Estimates, from a fitted model

Columns: ML-estimated linear thermal expansion coefficient [10⁻⁶/K]; ML-estimated enthalpy of formation [eV/atom]
Cr2Ga (Fddd) = 11.4 -0.07
Ti4InN3 = 9.7 -1.5
Hf2N0.97O0.03Se = 8.8 -1.7
Na0.94Ti0.6Ni0.4O2 = 13.2 -2.4
Na3Nd3ZnC2O8 = 15.5 -2.5
LiNa2AlN2 = 18.4 -0.75
Ca4.96Nd0.04P3S12F = 15.5 -1.6
BaCa3TiMoO9 = 11.5 -3.1
Pr3GaPb = 11.8 -0.64
TiZr0.9Hf0.1F6.5 = 1.0 -3.7
Pt0.96Ir0.04 = 8.7 0.05
K0.98Fe0.42Co0.58O2 = 15.0 -1.6
BaBe3F8 = 19.1 -3.8
Mn3P3O10F = 9.7 -2.5
Mn0.04Nb0.96 = 7.6 -0.02
Li2Sn3Mg5 = 19.4 -0.32
phosphorus pentachloride = 33.6 -0.75
Zn2.06Mn0.94S4 = 10.7 -0.8
CaBaLiFe2As3 = 16.1 -0.8
Sc10Mo3Pb6 = 11.7 -0.49
Sm3SbO7 = 8.9 -3.2
Ti0.11Nb0.89C (Fm-3m) = 7.5 -0.74
RbHCS2O4F2 = 34.4 -1.4
CsEuGe2O6 = 10.1 -2.4
BiKPt2Se6 = 17.4 -0.48
Sr(HO)2 (P-3m1) = 14.1 -2.0